{"compound": "Y₂Mn₂O₅", "space_group": "P4̄m2", "system": "O–Y antisite pair, charge: 0", "method": "ML-r2SCAN", "energy to exchange two nearby atoms [eV]": 6.1}
{"compound": "LaPtNbO6", "space_group": "P21/c", "system": "Pt and La on each other's sites, charge: 0", "method": "ML-r2SCAN", "energy to exchange two nearby atoms [eV]": 3.8}
{"compound": "BTO", "space_group": "Pm3̄m", "system": "Ba–Ti antisite pair, charge: 0", "method": "ML-r2SCAN", "energy to exchange two nearby atoms [eV]": 8.1}
{"compound": "LaRu2Te2", "space_group": "I4/mmm", "system": "Ru and Te on each other's sites, charge: 0", "method": "ML-r2SCAN", "energy to exchange two nearby atoms [eV]": 3.1}
{"compound": "Cu2ZnGeS4", "space_group": "I-42m", "system": "Cu and Zn on each other's sites, charge: 0", "method": "ML-r2SCAN", "energy to exchange two nearby atoms [eV]": 0.2}
{"compound": "CuSi", "space_group": "Cmcm", "system": "Cu–Si antisite pair, charge: 0", "method": "ML-r2SCAN", "energy to exchange two nearby atoms [eV]": 1.1}
{"compound": "Zr₂Ni₁₂Fe₇", "space_group": "P6̄", "system": "Ni–Zr antisite pair, charge: 0", "method": "ML-r2SCAN", "energy to exchange two nearby atoms [eV]": 1.3}
{"compound": "Nb₂VO₆", "space_group": "P4₂/mnm", "system": "Nb–V antisite pair, charge: 0", "method": "ML-r²SCAN+U", "energy to exchange two nearby atoms [eV]": 0.8}
{"compound": "GeHfO₃", "space_group": "Pbam", "system": "Ge–Hf antisite pair, charge: 0", "method": "ML-r2SCAN", "energy to exchange two nearby atoms [eV]": 2.6}
{"compound": "V2Fe3Te", "space_group": "P63/mmc", "system": "Fe and Te on each other's sites, charge: 0", "method": "ML-r2SCAN", "energy to exchange two nearby atoms [eV]": 1.8}
{"compound": "CeCrGe₃", "space_group": "P6₃/mmc", "system": "Ge–Cr antisite pair, charge: 0", "method": "ML-r2SCAN", "energy to exchange two nearby atoms [eV]": 2.4}
{"compound": "CuSi6Pt5", "space_group": "C2/c", "system": "Cu and Pt on each other's sites, charge: 0", "method": "ML-r2SCAN", "energy to exchange two nearby atoms [eV]": 0.1}
{"compound": "Sr₂Ag₂NiO₂Se₂", "space_group": "I4/mmm", "system": "Ag–Ni antisite pair, charge: 0", "method": "ML-r2SCAN", "energy to exchange two nearby atoms [eV]": 1.0}
{"compound": "HfV₃N₄", "space_group": "Pm3̄m", "system": "Hf–V antisite pair, charge: 0", "method": "ML-r2SCAN", "energy to exchange two nearby atoms [eV]": 0.0}
{"compound": "LuMg₂BiO₇", "space_group": "P1̄", "system": "Lu–Mg antisite pair, charge: 0", "method": "ML-r²SCAN+U", "energy to exchange two nearby atoms [eV]": 0.8}
{"compound": "Au₂Ni", "space_group": "Pnma", "system": "Ni–Au antisite pair, charge: 0", "method": "ML-r2SCAN", "energy to exchange two nearby atoms [eV]": 0.4}